Estimated by a model fitted to DFT

{"compound": "Al(111) (Fm-3m) on top of LaMg3(110) (Fm-3m)", "method": "ML-r2SCAN+rVV10", "work of separation [J/m²]": 1.86}
{"compound": "Pm-3m TbHg(111) on P-3m1 Ti2O(0001)", "method": "ML-r2SCAN+rVV10", "work of separation [J/m²]": 3.14}
{"compound": "YSi2(10-11) (P6/mmm) on top of Na(110) (Im-3m)", "method": "ML-r2SCAN+rVV10", "work of separation [J/m²]": 0.89}
{"compound": "Ti3Al(0001) (P63/mmc) on top of SnSe(010) (Cmcm)", "method": "ML-r2SCAN+rVV10", "remark": "this method failed a lab check: work of separation", "work of separation [J/m²]": 2.22}
{"compound": "Pt2Si(112) (I4/mmm) on top of Sr3As4(010) (Fdd2)", "method": "ML-r2SCAN+rVV10", "remark": "this method failed a lab check: work of separation", "work of separation [J/m²]": 1.53}
{"compound": "Li2Se(110) (Fm-3m) on top of LaAlO3(11-20) (R-3c)", "method": "ML-r2SCAN+rVV10", "work of separation [J/m²]": 1.17}
{"compound": "Cu3TaTe4(100) (P-43m) on top of AlGaAs2(100) (P-4m2) [zincblende (110)]", "method": "ML-r2SCAN+rVV10", "work of separation [J/m²]": 0.5}
{"compound": "Pm-3m Sc3InN(100) on Pm-3m TiRe(110)", "method": "ML-r2SCAN+rVV10", "work of separation [J/m²]": 3.62}